# Machine-learning estimates for possibly hypothetical materials (not calculations)

Task: estimate the ML-r2SCAN meta-GGA result for a (110)-oriented Sr$_{19}$Co$_{6}$GeN$_{19}$ surface (P4$_{2}$nm, no. 102).
Answer: surface energy σ 0.73 J m⁻²

Task: estimate the ML-r2SCAN meta-GGA result for Y$_{3}$Si$_{2}$O$_{8}$Cl (Pnma, no. 62) (remark: without LO-TO splitting).
Answer: maximum zone-center phonon frequency (no LO-TO splitting) 1049 cm^-1

Q: What does ML-r2SCAN meta-GGA give for Nd$_{2}$Hf$_{2}$Al$_{3}$AgP$_{3}$ (P1, no. 1)?
A: The shear modulus G is 58 GPa.

Q: What does ML-r2SCAN meta-GGA give for C$_{4}$H$_{6}$ClN$_{3}$O$_{4}$ (P2$_{1}$/c, no. 14)?
A: The ε$_{s}$ is 4.50.